Surrogate-model predictions

| Crystal | Space group | System | Method | Remark | Result |
|---|---|---|---|---|---|
| SiC | F4̄3m, cubic | O hopping between interstitial positions, 3C, q = +2 | estimated r2SCAN | - | migration barrier 3.49 eV |
| GaP | - | In–Mn defect pair (In_Ga–Mn_Ga) | surrogate HSE06 | shallow levels aren't counted | ε(1-/0) − Ev 0.64 eV |
| alpha-Al2O3 | R-3c | P on Al's site next to Sn on Al's site | ML-predicted HSE06 | - | E_bind (energy cost of separating the pair) for neutral pair from neutral constituents 0.92 eV |
| anatase TiO2 | I41/amd | Ge on Ti's site next to Y on Ti's site | estimated HSE06 | shallow levels aren't counted | Ec − ε(1-/0) 2.61 eV |
| monoclinic ZrO₂ | P2₁/c, monoclinic | In–Nb defect pair (In_Zr–Nb_Zr) | ML-HSE06 | shallow levels aren't counted | Ec − ε(0/1+) 4.8 eV |
| h-BN | P6₃/mmc, hexagonal | Cl–Lu defect pair (Cl_N–Lu_B) | ML-estimated HSE06 | - | E_bind (energy cost of separating the pair) for (Cl_N-Lu_B)²⁻ from Cl_N¹⁻ + Lu_B¹⁻ 2.05 eV |
| AlN | - | Be–P defect pair (Be_Al–P_Al) | surrogate HSE06 | - | E_bind (energy cost of separating the pair) for (Be_Al-P_Al)¹⁻ from Be_Al¹⁻ + P_Al⁰ 0.28 eV |
| ZnSe | F-43m | Co migration by the interstitial mechanism, zinc-blende, charge -1 | ML-predicted HSE06 | - | migration barrier 0.63 eV |
| ferroelectric orthorhombic HfO₂ | - | Li–Lu defect pair (Li_Hf–Lu_Hf) | estimated HSE06 | - | E_bind (energy cost of separating the pair) for neutral pair from neutral constituents 1.06 eV |
| Si | - | Ag–S defect pair (Ag_Si–S_Si) | ML-estimated HSE06 | - | E_bind (energy cost of separating the pair) for (Ag_Si-S_Si)⁰ from Ag_Si¹⁻ + S_Si¹⁺ 2.31 eV |
| cuprite (Cu₂O) | - | K–Mn defect pair (Kᵢ–Mnᵢ) | ML-estimated HSE06 | - | E_bind (energy cost of separating the pair) for (Kᵢ-Mnᵢ)²⁺ from Kᵢ¹⁺ + Mnᵢ¹⁺ -0.33 eV |
| GaN | - | Zr hopping between interstitial positions, q = +4 | ML-HSE06 | - | migration barrier 1.78 eV |
| Si₂N₂O | Cmc2₁, orthorhombic | Ti hopping between interstitial positions, orthorhombic, q = +3 | ML-estimated r2SCAN | - | migration barrier 0.98 eV |
| InGaZnO4 | P2/m | F on O's site next to Na on Ga's site, an ordered alloy | estimated HSE06 | - | E_bind (energy cost of separating the pair) for neutral pair from neutral constituents 3.35 eV |
| 2H-WSe2 | P63/mmc | Hf on W's site next to Mg on W's site | ML-HSE06 | - | E_bind (energy cost of separating the pair) for Fermi energy at mid-gap 0.15 eV |
| molybdenite (MoS₂) | P6₃/mmc, hexagonal | Be–Sn defect pair (Be_Mo–Sn_Mo) | ML-HSE06 | - | E_bind (energy cost of separating the pair) for Fermi energy at the valence band edge 0.67 eV |
| β-Ga2O3 | C2/m | La on Ga's site next to Ti on Ga's site | estimated HSE06 | shallow levels aren't counted | ε(1+/2+) − Ev 0.3 eV |
| ZrSiO4 | I41/amd | Sn on Zr's site next to interstitial Si | estimated HSE06 | - | E_bind (energy cost of separating the pair) for (Sn_Zr-Siᵢ)²⁺ from Sn_Zr⁰ + Siᵢ²⁺ 2 eV |
| alpha-BeO | - | Cu–Na defect pair (Cu_Be–Na_Be) | ML-predicted HSE06 | - | E_bind (energy cost of separating the pair) for (Cu_Be-Na_Be)²⁻ from Cu_Be¹⁻ + Na_Be¹⁻ -0.55 eV |
| β-Si₃N₄ | - | Br–C defect pair (Br_N–C_Si) | ML-estimated HSE06 | - | E_bind (energy cost of separating the pair) for (Br_N-C_Si)⁰ from Br_N⁰ + C_Si⁰ 3.35 eV |
| SiO₂ | P3₂21, trigonal | Bi hopping between interstitial positions, α-quartz, q = +1 | ML-r2SCAN | - | migration barrier 0.48 eV |
| TiSi₂ | Fddd, orthorhombic | V_Si-mediated Mo_Si diffusion, C54 | surrogate r2SCAN | - | migration barrier 2.01 eV |
| InP | - | Be hopping between interstitial positions, q = 0 | ML-estimated r2SCAN | - | migration barrier 0.96 eV |
| ZnTe | - | Al–vacancy defect pair (Al_Zn–V_Zn) | ML-predicted HSE06 | - | E_bind (energy cost of separating the pair) for (Al_Zn-V_Zn)¹⁺ from Al_Zn¹⁺ + V_Zn⁰ 0.25 eV |